Values estimated by a neural network for possibly hypothetical materials (not first-principles results).

| Compound | Theory | Remark | Electron barrier [eV] |
|---|---|---|---|
| P63mc Ru7B3(10-10) on I4/mmm BaO2(001), fit 2 | ML-r²SCAN+rVV10 with HSE06 band edges | this method failed a lab check | 2.71 |
| cubic CoAl (110) on top of orthorhombic YF3 (010) | ML-r²SCAN+rVV10 with HSE06 band edges | this method failed a lab check | 3.63 |
| tetragonal TiAl (001) on top of YSe2 (100) (Pnma) | ML-r²SCAN+rVV10 with HSE06 band edges | this method failed a lab check | -0.10 |
| cubic HoAs (100) on top of cubic MgSe (100) | ML-r²SCAN+rVV10 with HSE06 band edges | this method failed a lab check; 4f levels left out | 1.03 |